Machine-learning estimates for real and hypothetical materials (not calculations):

Calculations on the (001) surface of SrCuInBi3 [Cm, #8] with ML-r2SCAN+rVV10 yield a surface energy of 0.50 J/m^2.
With ML-r2SCAN, we obtain for CsOsWO6 [P-1, #2] a static dielectric constant of 27.6.
Calculations on MgZr9In2 [P4/mmm] with ML-r2SCAN yield a shear modulus μ of 48.0 GPa.
With ML-r2SCAN+U+rVV10, we obtain for the (001) surface of AlSiF6 [P-1, #2] an IP of 7.63 eV.
With ML-r2SCAN, we obtain for the (0001) surface of Co2ZrSn [P63/mmc, #194] a surface energy of 1.83 J/m^2.
Calculations on Cs16Mg8Ge7SiO32 [I-4, #82] with ML-HSE06 yield a predicted band gap of 4.97 eV.
Calculations on amorphous Si58Na21Sn21 oxide with ML-r2SCAN+rVV10 (remark: a learned potential made the glass) yield a density ρ of 3.20 g/cc.
With ML-r2SCAN, we obtain for the interface between Ni3Pt and amorphous HfSiO4 (remark: a learned potential made the glass; this method failed a lab check) a WF_eff of 4.76 eV.
Calculations on Ir2Pt [P-3m1, #164] with ML-r2SCAN+rVV10 yield a ΔEf of 0.05 eV atom⁻¹.
Calculations on amorphous Ta53N25B14W8 at 2.808 g/cm³ with ML-r2SCAN+rVV10 (remark: a learned potential made the glass) yield an E_form of -0.31 eV atom⁻¹.
Calculations on an YZn contact on Ge(110) with ML-r2SCAN with HSE06 band edges (remark: this method failed a lab check) yield a Schottky barrier height for electrons of 0.52 eV.
Calculations on TaTi2InFe26Ir6 [Fmm2, #42] with ML-r2SCAN yield a ΔEf of -0.12 eV atom⁻¹.
Calculations on the V(110)/1L-SnSe contact with ML-r2SCAN+rVV10 with HSE06 band edges (remark: this method failed a lab check) yield a Schottky barrier height for electrons of 0.74 eV.
With ML-r2SCAN, we obtain for Sr3Y12Th4MgHg4 [P6/mmm] an unscreened plasma frequency ωp from the r²SCAN functional of 1.74 eV.
Calculations on the (100) surface of CuMo4S8 [F-43m, #216] with an ML model of the study of adsorption in HSE06 (starting from r2SCAN's structures) yield an energy of adsorption of OH from the Heyd–Scuseria–Ernzerhof (HSE06) functional of 0.61 eV.
With ML-PBEsol + spin-orbit coupling, we obtain for Sr3Co2Ni10As8 [P21/c, #14] an electron-phonon resistivity at 300 K of 85 μΩ-cm.